* Li2Fe2TeSeSO in P-1: ML-r2SCAN formation energy -1.00 eV/atom
* Ga2AsP in R3m, P on Ga's site, in the growth that favours it most: ML-r²SCAN with HSE06 band edges (remark: further charges may be stable) formation energy with Fermi level in mid gap 2.18 eV